Predictions of a model fitted to DFT for materials that may not exist (not calculations).

Formula	Space group	Case	Functional	Result
C4H6LiN3	#33	-	ML-r2SCAN+rVV10	atomization energy per atom 4.55 eV per atom
As2Cd2O12Te3	#4	at 300 kelvin	ML-r2SCAN meta-GGA	heat-capacity-weighted anharmonic linewidth-to-frequency ratio in percent 4.03
Ge3SiZr5	#193	-	ML-r2SCAN meta-GGA	R(450 nm) 47.7 %
SrYLiSeS2	I4/mcm	-	ML-r2SCAN shifted to the HSE06 gap	index of refraction along c at a wavelength of 589 nm 2.43
Si4B30As4P	P-1	-	ML-r2SCAN+rVV10 and r2SCAN	Frohlich coupling strength for holes 0.114
CrFeH2N4Ti4	#99	-	ML-r2SCAN meta-GGA	largest atomic magnetic moment 2.47 Bohr magnetons
C10H10Cl2Br2Si	P-1	-	ML-r2SCAN+SOC	conduction-band spin-splitting constant α 0.0000 eV Å
F9InSc2	#157	at 300 kelvin	ML-r2SCAN meta-GGA	four-phonon percentage of the total scattering rate of heat-carrying phonons 26.7
BiO4Sc2	#83	-	ML-r2SCAN meta-GGA	universal elastic anisotropy index 1.48
PtS3Sb4Y8	#166	-	ML-r2SCAN meta-GGA	Poisson's ratio (μ) 0.254
Ba3O9P2Ta	#194	-	ML-r2SCAN meta-GGA	elastic modulus c33 153 GPa
Ru5TaV4	#123	-	ML-r2SCAN meta-GGA	energy width of the spin-wave spectrum 438 meV